# Machine-learning estimates for materials that may not exist (not simulated directly)

Crystal; Space group; Case; Functional; Remark; Result
Mn2TiGe; Fm-3m; -; ML-r2SCAN; -; formation energy -0.3 eV atom⁻¹
ThZn2Co2C3; P-43m; -; ML-r2SCAN; -; resistivity ρ at 300 K 56 μΩ·cm
tribarium tungstate (Ba3WO6); P2/c; Ba-site Nd; ML-r2SCAN with HSE06 band edges; "further charges may be stable; 4f levels left out"; ε(+/0) − E_v 3.7 eV
NbB2 on SiGe(001); -; -; ML-r2SCAN; -; interface energy per unit area 1.5 J/m^2
Ba0.5Sr0.5Hf0.5Sn0.5O3/BaxSr1−xTiO3 (x = 0.5) heterojunction, pseudomorphic on BiScO3(001); -; -; an ML model of a dielectric-dependent hybrid + spin-orbit coupling; this method failed a lab check; valence-band edge of Ba0.5Sr0.5Hf0.5Sn0.5O3 above that of Ba0.5Sr0.5TiO3 -0.9 eV
a-Ni-Co-P-Fe (27 at.% Co, 15 at.% P and 11 at.% Fe, balance Ni); -; -; ML-r2SCAN; a learned potential made the glass; material density 8.2 g cm⁻³
film of MgO (100) [Fm-3m] on SnTe (110) [Fm-3m], fit 2; -; -; ML-r2SCAN+rVV10 with HSE06 band edges; -; valence-band edge of MgO above that of SnTe -2.1 eV
Li2Pd(OH)6; P-3; -; ML-r2SCAN+rVV10; -; hole effective mass m_p* 4 m₀
CdSiSbP; Cc; temperature: 300; ML-r2SCAN; -; direction-averaged phonon thermal conductivity of the isotopically pure crystal at 300 K from the Boltzmann transport equation with r2SCAN 8 W m-1 K-1
BaPt2Si; Cmcm; -; ML-r2SCAN; -; shear elastic modulus 28 GPa
Ba2RhTaO6; P63/mmc; Ba vacancy defect; ML-r2SCAN with HSE06 band edges; further charges may be stable; ε(0/-) − E_v 0.4 eV
interface between ZnSi and amorphous ZrO2; -; -; ML-r2SCAN; a learned potential made the glass; work per unit area to separate the interface without relaxation 1.4 J/m^2
Rb3VCl6; C2/c; -; ML-r2SCAN+U+rVV10; -; conduction-band effective mass 26 m₀
film of Sb2Te3 (0001) [R-3m] on PbTe (110) [Fm-3m]; -; -; ML-r2SCAN+rVV10 with HSE06 band edges; -; valence-band edge of Sb2Te3 above that of PbTe 0.0 eV
ZnxCd1−xS (x = 0.5)/ZnxCd1−xS (x = 0.625) heterojunction, pseudomorphic on Ge(110); -; -; ML-HSE06 + spin-orbit coupling; this method failed a lab check; valence-band edge of Zn0.5Cd0.5S above that of Zn0.625Cd0.375S 0.0 eV
CaMn2As2; P-3m1; As vacancy; ML-DD-RSH-CAM; further charges may be stable; ε(0/-) − E_v 1.3 eV
HfSnO4; Pc; -; ML-r2SCAN; -; direction-averaged phonon thermal conductivity of the isotopically pure crystal at 300 K from the Boltzmann transport equation with r2SCAN 9 W m-1 K-1
AlAs1−xSbx (x = 0.1875)/In0.875Ga0.125As0.1875P0.8125 heterojunction, pseudomorphic on GaAs(001); -; -; ML-HSE06 + spin-orbit coupling; this method failed a lab check; valence-band edge of AlAs0.8125Sb0.1875 above that of In0.875Ga0.125As0.1875P0.8125 0.0 eV
melt-quenched amorphous Si28.2Ge5.4B2.5O49.8N14.1; -; -; ML-r2SCAN; a learned potential made the glass; static k value 5.0
interface between TaMo and amorphous ZrO2; -; -; ML-r2SCAN; "a learned potential made the glass; this method failed a lab check"; effective workfunction Φ_eff 4.0 eV
melt-quenched amorphous Se-Te-As (32 at.% Te and 23 at.% As, balance Se); -; -; ML-HSE06; a learned potential made the glass; predicted gap without tail states 1.7 eV
NaF (110) (rock salt structure)/CuAu (101) interface; -; -; ML-r2SCAN+rVV10; this method failed a lab check; work of separation (WoS) 0.5 J/m^2
YOF (0001) (rhombohedral oxyfluoride structure)/CuAu (101) interface; -; -; ML-r2SCAN+rVV10 with HSE06 band edges; -; barrier height Φ_Bn 3.6 eV
BL CuCrP2Se6; -; -; ML-r2SCAN+rVV10; this method failed a lab check; interlayer separation energy 0.27 J/m^2
TiV2Ni6Ag5Te15; C2/m; -; ML-HSE06; -; predicted band-gap energy 0.0 eV
Ca5V3S12F; P63/m; -; ML-r2SCAN; -; conduction-band effective mass 6 m₀
Sr2SnC3; C2/m; -; ML-r2SCAN; -; predicted band-gap energy 0.0 eV
SrBe4O5; P21/c; -; ML-r2SCAN+U, with HSE06's ε∞; -; static dielectric constant ε_0 10
melt-quenched amorphous W-In-Zr-Ga-O (cation ratio W:In:Zr:Ga = 56:21:14:9); -; -; ML-r2SCAN+rVV10; a learned potential made the glass; energy of formation from the elements -2.3 eV atom⁻¹
melt-quenched amorphous Se-Sb (9 at.% Sb, balance Se); -; -; ML-r2SCAN+D3; a learned potential made the glass; form. energy 0.1 eV atom⁻¹
ZnHfO3; R3c; (11-20) face, from the bulk band edges; ML-r2SCAN; -; IP 7.4 eV
Co16Al15B; C2/m; (1 0 -1) face; ML-r2SCAN; -; specific surface energy 2.4 J/m^2